{"compound": "SiC2N4(100) (Pn-3m)/YScO3(001) (Pnma) heterostructure", "method": "ML-r2SCAN+rVV10 with HSE06 band edges", "valence band offset Ev(SiC2N4) − Ev(YScO3) [eV]": 0.07}
{"compound": "Cu2HgSiSe4(010) (Pmn2_1)/Mg3NF3(100) (Pm-3m) heterostructure", "method": "ML-r2SCAN+rVV10 with HSE06 band edges", "valence band offset Ev(Cu2HgSiSe4) − Ev(Mg3NF3) [eV]": 1.28}
{"compound": "Si(110) (Fd-3m)/NiCl2(0001) (R-3m) heterostructure", "method": "ML-r2SCAN+rVV10 with HSE06 band edges", "valence band offset Ev(Si) − Ev(NiCl2) [eV]": 2.46}
{"compound": "Ba2OTe(001) (P4/nmm)/KYS2(0001) (R-3m) heterostructure", "method": "ML-r2SCAN+rVV10 with HSE06 band edges", "valence band offset Ev(Ba2OTe) − Ev(KYS2) [eV]": -1.07}
{"compound": "Fdd2 Au2O3(010) on Pnma Ca2Sn(001)", "method": "ML-r2SCAN+rVV10 with HSE06 band edges", "valence band offset Ev(Au2O3) − Ev(Ca2Sn) [eV]": -1.61}
{"compound": "PtS(100) (P4_2/mmc)/BiF3(010) (Pnma) heterostructure", "method": "ML-r2SCAN+rVV10 with HSE06 band edges", "valence band offset Ev(PtS) − Ev(BiF3) [eV]": 3.82}
{"compound": "P21/c La2SiO5(100) on F-43m CdS(110)", "method": "ML-r2SCAN+rVV10 with HSE06 band edges", "valence band offset Ev(La2SiO5) − Ev(CdS) [eV]": -1.32}
{"compound": "SrO(100) (Fm-3m)/SrS(100) (Fm-3m) heterostructure", "method": "ML-r2SCAN+rVV10 with HSE06 band edges", "valence band offset Ev(SrO) − Ev(SrS) [eV]": -0.42}
{"compound": "Bi4Ge3O12(110) (I-43d)/InTaO4(110) (P2/c) heterostructure", "method": "ML-r2SCAN+rVV10 with HSE06 band edges", "valence band offset Ev(Bi4Ge3O12) − Ev(InTaO4) [eV]": 0.66}
{"compound": "KN3(100) (I4/mcm)/BaZnO2(10-10) (P3_121) heterostructure", "method": "ML-r2SCAN+rVV10 with HSE06 band edges", "valence band offset Ev(KN3) − Ev(BaZnO2) [eV]": -0.37}
{"compound": "Na2S(111) (Fm-3m)/CaS(100) (Fm-3m) heterostructure", "method": "ML-r2SCAN+rVV10 with HSE06 band edges", "valence band offset Ev(Na2S) − Ev(CaS) [eV]": -0.14}
{"compound": "K2S(111) (Fm-3m)/CaMg2As2(0001) (P-3m1) heterostructure", "method": "ML-r2SCAN+rVV10 with HSE06 band edges", "valence band offset Ev(K2S) − Ev(CaMg2As2) [eV]": -2.06}
{"compound": "CaF2(111) (Fm-3m)/C(111) (Fd-3m) heterostructure", "method": "ML-r2SCAN+rVV10 with HSE06 band edges", "valence band offset Ev(CaF2) − Ev(C) [eV]": -2.97}
{"compound": "Na2Se(111) (Fm-3m)/AlInN2(010) (Pmc2_1) [wurtzite (10-10)] heterostructure", "method": "ML-r2SCAN+rVV10 with HSE06 band edges", "valence band offset Ev(Na2Se) − Ev(AlInN2) [eV]": -0.45}
{"compound": "I-43m Li3NbO4(100) on I41/amd BaCu2O2(001)", "method": "ML-r2SCAN+rVV10 with HSE06 band edges", "valence band offset Ev(Li3NbO4) − Ev(BaCu2O2) [eV]": -2.21}
{"compound": "CuI(11-20) (P6_3mc)/ScCl3(0001) (R-3) heterostructure", "method": "ML-r2SCAN+rVV10 with HSE06 band edges", "valence band offset Ev(CuI) − Ev(ScCl3) [eV]": 3.36}
{"compound": "ZnSe(100) (F-43m)/BaZn2P2(0001) (P-3m1) heterostructure, lattice match 3", "method": "ML-r2SCAN+rVV10 with HSE06 band edges", "valence band offset Ev(ZnSe) − Ev(BaZn2P2) [eV]": -0.77}
{"compound": "FeSe2(101) (Pnnm)/KMnF3(110) (Pm-3m) heterostructure", "method": "ML-r2SCAN+rVV10 with HSE06 band edges", "valence band offset Ev(FeSe2) − Ev(KMnF3) [eV]": 1.70}
{"compound": "F-43m ZnSe(100) on R-3c Ga2O3(01-12)", "method": "ML-r2SCAN+rVV10 with HSE06 band edges", "valence band offset Ev(ZnSe) − Ev(Ga2O3) [eV]": 2.44}
{"compound": "Dy2O2Te(103) (I4/mmm)/BaZnO2(10-12) (P3_121) heterostructure, lattice match 2", "method": "ML-r2SCAN+rVV10 with HSE06 band edges", "remark": "4f levels left out", "valence band offset Ev(Dy2O2Te) − Ev(BaZnO2) [eV]": 2.13}
{"compound": "CdSe(10-10) (P6_3mc)/SnO2(100) (P4_2/mnm) heterostructure", "method": "ML-r2SCAN+rVV10 with HSE06 band edges", "valence band offset Ev(CdSe) − Ev(SnO2) [eV]": 2.36}
{"compound": "Si(110) (Fd-3m)/Si(110) (Fd-3m) heterostructure, lattice match 2", "method": "ML-r2SCAN+rVV10 with HSE06 band edges", "valence band offset Ev(film) − Ev(substrate) [eV]": -0.01}
{"compound": "BeP2(110) (C2/c)/SiC2N4(100) (Pn-3m) heterostructure", "method": "ML-r2SCAN+rVV10 with HSE06 band edges", "valence band offset Ev(BeP2) − Ev(SiC2N4) [eV]": 1.75}
{"compound": "Gd3NbO7(010) (Cmcm)/ZnSiN2(010) (Pna2_1) heterostructure", "method": "ML-r2SCAN+rVV10 with HSE06 band edges", "remark": "4f levels left out", "valence band offset Ev(Gd3NbO7) − Ev(ZnSiN2) [eV]": 0.41}
{"compound": "Fm-3m MgS(100) on R-3m KPrO2(10-14)", "method": "ML-r2SCAN+rVV10 with HSE06 band edges", "remark": "4f levels left out", "valence band offset Ev(MgS) − Ev(KPrO2) [eV]": 0.87}
{"compound": "Aem2 Bi2TeO5(100) on P-3m1 SrZn2As2(0001)", "method": "ML-r2SCAN+rVV10 with HSE06 band edges", "valence band offset Ev(Bi2TeO5) − Ev(SrZn2As2) [eV]": -2.50}
{"compound": "AlInAs2(100) (P-4m2) [zincblende (110)]/Ge2Sb2Te5(0001) (P-3m1) heterostructure", "method": "ML-r2SCAN+rVV10 with HSE06 band edges", "valence band offset Ev(AlInAs2) − Ev(Ge2Sb2Te5) [eV]": -0.29}
{"compound": "AlP(111)B (F-43m)/TeO2(100) (P4_12_12) heterostructure", "method": "ML-r2SCAN+rVV10 with HSE06 band edges", "valence band offset Ev(AlP) − Ev(TeO2) [eV]": 1.43}
{"compound": "CuAlSe2(110) (I-42d)/SiO2(01-11) (P3_221) heterostructure", "method": "ML-r2SCAN+rVV10 with HSE06 band edges", "valence band offset Ev(CuAlSe2) − Ev(SiO2) [eV]": 3.45}
{"compound": "Rb2PtS2(011) (Immm)/SiO2(10-10) (P3_221) heterostructure", "method": "ML-r2SCAN+rVV10 with HSE06 band edges", "valence band offset Ev(Rb2PtS2) − Ev(SiO2) [eV]": 4.31}
{"compound": "MgS(100) (Fm-3m)/SrBi2Ta2O9(110) (Cmc2_1) heterostructure", "method": "ML-r2SCAN+rVV10 with HSE06 band edges", "valence band offset Ev(MgS) − Ev(SrBi2Ta2O9) [eV]": 1.54}
{"compound": "BAs(110) (F-43m)/Sr3SiO(100) (Pnma) heterostructure", "method": "ML-r2SCAN+rVV10 with HSE06 band edges", "valence band offset Ev(BAs) − Ev(Sr3SiO) [eV]": -0.77}